Machine-learning estimates, not calculations

compound; theory; remark; work of separation [J/m²]
Cmcm Pd3S(111) on R-3m NaN3(01-12); ML-estimated r2SCAN+rVV10; this method failed a lab check: work of separation; 0.67
Cmcm ZrSi(010) on Fm-3m NaCl(110); ML-estimated r2SCAN+rVV10; this method failed a lab check: work of separation; 0.46